# Values estimated by a neural network for real and hypothetical materials

ML-r2SCAN+rVV10 predicts that Ho2H13C13N3O6 (P21) has a universal anisotropy index of 1.9.
ML-r2SCAN meta-GGA predicts that tetragonal LiRhBi₄ (No. 140) has a universal anisotropy index of 0.9.
ML-r2SCAN meta-GGA predicts that orthorhombic PaPt₂Sn (No. 62) has a universal anisotropy index of 0.6.
ML-r2SCAN meta-GGA gives tetragonal La₂Pt₃RhGa₄ (No. 115) a universal anisotropy index of 0.3.
ML-r2SCAN meta-GGA gives cubic Y₂FeS₄ (No. 227) a universal anisotropy index of 0.25.
ML-r2SCAN meta-GGA predicts that Zr2Sc7Mn21Mo6 (P-31m) has a universal anisotropy index of 0.07.
ML-r2SCAN meta-GGA predicts that Sc2BaAuC (P4/mmm) has a universal anisotropy index of 0.4.
ML-r2SCAN+rVV10 predicts that Mg2InAs (P21/m) has a universal anisotropy index of 1.5.
ML-r2SCAN meta-GGA gives tetragonal Os₃Cr₂Au (No. 123) a universal anisotropy index of 0.6.
ML-r2SCAN+rVV10 gives monoclinic SrYCrSe₄ (No. 11) a universal anisotropy index of 1.0.
ML-r2SCAN+rVV10 gives rhombohedral Cs₇LiPr₈Se₁₆ (No. 166) a universal anisotropy index of 0.6.
ML-r2SCAN meta-GGA predicts that Ni8GaZn2 (C2/m) has a universal anisotropy index of 1.8.
ML-r2SCAN meta-GGA gives tetragonal La₂RhSb₄Ga₂ (No. 139) a universal anisotropy index of 0.26.
ML-r2SCAN meta-GGA predicts that tetragonal Be₂IrS₄ (No. 142) has a universal anisotropy index of 0.3.
ML-r2SCAN+rVV10 predicts that GaGePSe (P3m1) has a universal anisotropy index of 4.
ML-r2SCAN meta-GGA predicts that monoclinic ordered Sn₀.₂₅Ge₀.₂₅Si₀.₅ (No. 10) has a universal anisotropy index of 0.4.
ML-r2SCAN meta-GGA predicts that tetragonal Sc₂Ru₅AlGe₂ (No. 127) has a universal anisotropy index of 0.11.
ML-r2SCAN meta-GGA gives Ti22ZnMo6PN25 (Pmm2) a universal anisotropy index of 0.12.
ML-r2SCAN meta-GGA predicts that orthorhombic Hf₂TaCo₂ (No. 71) has a universal anisotropy index of 0.7.
ML-r2SCAN meta-GGA gives rhombohedral Cu₃₁O₁₆ (No. 166) a universal anisotropy index of 4.
ML-r2SCAN meta-GGA predicts that CsKCuO2 (I4/mmm) has a universal anisotropy index of 2.5.
ML-r2SCAN+rVV10 predicts that tetragonal Li₃Al₅Ag₂Se₁₀ (No. 122) has a universal anisotropy index of 0.7.
ML-r2SCAN meta-GGA predicts that trigonal AgVWS₆ (No. 163) has a universal anisotropy index of 5.
ML-r2SCAN meta-GGA predicts that rhombohedral Cr₂PtB (No. 166) has a universal anisotropy index of 0.6.
ML-r2SCAN meta-GGA gives tetragonal Ba₆GdMg₂Cd₁₀Os₂ (No. 75) a universal anisotropy index of 0.8.
ML-r2SCAN meta-GGA predicts that hexagonal Sc₃Mg₃Pd₂S (No. 189) has a universal anisotropy index of 1.4.
ML-r2SCAN meta-GGA gives hexagonal Ti₃VInC₅ (No. 189) a universal anisotropy index of 0.5.
ML-r2SCAN meta-GGA gives orthorhombic Ca₂RhIr₄B₄ (No. 69) a universal anisotropy index of 0.3.
ML-r2SCAN meta-GGA gives orthorhombic Ti₄TeS₈ (No. 60) a universal anisotropy index of 1.9.
ML-r2SCAN meta-GGA predicts that cubic Nb₆RuAu (No. 200) has a universal anisotropy index of 0.5.
ML-r2SCAN meta-GGA gives monoclinic Y₂Rh₄Pt₂N (No. 6) a universal anisotropy index of 0.21.
ML-r2SCAN meta-GGA gives cubic HfGa₂₆As₂₇ (No. 216) a universal anisotropy index of 0.5.